Please note that all values here are machine-learned estimates of the indicated method's results, not actual calculations or measurements. Some random noise has been added.

The pair binding energy that ML-predicted HSE06 assigns to the nearest-neighbour pair of the Pd_i defect and Ru on the Si sublattice in SiGe, ordered as zinc blende (the real alloy is random) (remark: all defects neutral) is 1.6 eV.
Using ML-predicted r2SCAN, we find that the segregation energy (dopant energy at the best interface site minus that inside the semiconductor) for one Pt atom in an interstitial position at the Si(001) face beneath a layer of Pt (remark: an idealized interface) is about -2.32 eV.
In ML-predicted r2SCAN, the segregation energy (dopant energy at the best interface site minus that inside the semiconductor) associated with the Ti interstitial placed at the CuAl2 (relaxed from COD 9012196)-on-Si(001) interface (remark: an idealized interface) is about -1.7 eV.
For an overlayer of TiN(001) on B-ended Ta2B(001) (CuAl2 structure) with 6.7e14 atoms/cm² of S at the buried interface (remark: not checked against measurements), the relaxed work of separation (cost per unit area of detaching the film, with the impurity on the more favourable face) expected from ML-predicted r2SCAN is 0.6 J/m².
Using ML-predicted HSE06, we find that the total binding energy for a dopant-vacancy complex of composition Se3V in silicon (remark: all defects neutral) is 7.71 eV.
The ML-predicted HSE06 data give the defect-pair binding energy (all species neutral, positive for attraction) for the first-neighbour pair formed by a single S interstitial and a single Pd interstitial in SiC (P63mc) as about 3.7 eV.
The segregation energy (final minus initial energy as the dopant leaves the semiconductor interior for the best interface site) obtained with ML-predicted r2SCAN for interstitial Nb at the interface of Hf on Si(110) (remark: an idealized interface) is about -2.81 eV.
Note that the ML-predicted HSE06 binding energy for the 1NN complex of C substituting for Si with Mg occupying one Si site in SiGe (F-43m) (remark: all defects neutral) is 0.2 eV.
As for the dopant-decorated vacancy Se3V in Ge with an interstitial Mo atom attached, the incremental binding energy (separate cluster and interstitial minus the combined complex, all neutral) with ML-predicted HSE06 comes out at about 1.9 eV.
Method: ML-predicted r2SCAN; property: segregation energy (energy change on moving the dopant from inside the semiconductor to its most stable interface site); structure: a single Fe interstitial at the ErSi/Ge(001) interface (remark: an idealized interface); value: about -2.1 eV.
Modelling a pair of adjacent defects in germanium comprising a single Na interstitial and a single Ta atom replacing Ge (remark: all defects neutral) with ML-predicted HSE06, one finds that the defect-pair binding energy is 0.9 eV.
For As substituting for Si sitting between the Rh (fcc) film and the Si(001) surface (remark: an idealized interface), ML-predicted r2SCAN gives the interface segregation energy as -0.68 eV.
Next is Mn on the Hf sublattice directly beside one vanadium atom in an interstitial position in monoclinic HfO2, where ML-predicted HSE06 puts the neutral-state binding energy at about 6.5 eV.
